Output of a DFT surrogate for real and hypothetical materials.

CoNiCu2 in #187 / ML-DFT-r2SCAN / ε2^inter(3 eV) 10.6
Al2TiO5 in #71 / ML-DFT-r2SCAN / largest gap in the phonon spectrum 0 cm^-1
GaCuRuO2 in #221 / ML-DFT-r2SCAN / absorption cross section per unit volume of a small sphere in water from 400 to 700 nm 26.0 μm²/μm³
Sr2Ca2Mg7Zn7 in P2/m / ML-DFT-r2SCAN / elastic constant C11 69 GPa